Values estimated by a neural network for real and hypothetical materials:

ML-r2SCAN+rVV10 with HSE06 band edges run on PbF2(111) covered by Pt(001) finished: barrier height ΦBn = 3.21 eV
ML-r2SCAN+rVV10 with HSE06 band edges run on AlF3(11−20) covered by Co(0001) finished: barrier height ΦBn = 2.21 eV